Task: estimate the ML-r2SCAN+rVV10 with HSE06 band edges result for cubic ScAl₃(100) on hexagonal InN(112̄0) (remark: this method failed a lab check).
Answer: φBn -0.86 eV